Approximate values from a learned model for real and hypothetical materials (not simulated directly):

Within ML-r2SCAN+rVV10 with HSE06 band edges, Fm-3m CoSi2(111) on Cc Cu2GeSe3(010) (remark: this method failed a lab check) is found to have an electron injection barrier of -0.07 eV. Th on Sr's site in Sr(NO3)2 (Pa-3) was studied in ML-r2SCAN with HSE06 band edges (remark: further charges may be stable), where its (0/+) donor level above the valence band equals 4.14 eV. Within ML-DFT (r2SCAN), the (121) facet of InCuLa2S5 (Pnma, orthorhombic) (from the bulk band edges) is found to have an IP of 5.22 eV. Within ML-DFT (r2SCAN), Zr6Fe2Cd (Immm) is found to have a bulk elastic modulus of 95 GPa. Pt2Ga3 on InGaP2(001) was studied in ML-r2SCAN with HSE06 band edges (remark: this method failed a lab check), where its electron injection barrier equals 0.94 eV. BiSr2BSe5 (Cmc2_1, orthorhombic) was studied in ML-r2SCAN+rVV10, where its average electron effective mass equals 0.47 m0. Within ML-r2SCAN+rVV10, ordered Ge0.5Si0.5As (P3m1, trigonal) (temperature: 300 K) is found to have a phonon thermal conductivity of the isotopically pure crystal of 38 W/(m·K). Cr(110) on ScPO4(100) (zircon structure) was studied in ML-r2SCAN+rVV10 with HSE06 band edges, where its electron injection barrier equals 1.98 eV. Within ML-hybrid DFT (HSE06), RbCrGeS3 (P21/m) is found to have an estimated E_g of 1.65 eV. a-GeAsTe (atomic ratio Ge:As:Te = 37:53:10) was studied in ML-r2SCAN+rVV10 (remark: a learned potential made the glass), where its volumetric mass density equals 5.12 g/cc. Within ML-DFT (r2SCAN), Rb6Si10O23 (P-62m, hexagonal) is found to have a formation energy of -2.83 eV per atom. a-SiO2/a-HfO2 (oxide layer: 75% Gd + 25% C) was studied in ML-DFT (r2SCAN) (remark: a learned potential made the glass; this method failed a lab check; the HfO2 is largely crystalline), where its shift in threshold voltage equals -0.446 V.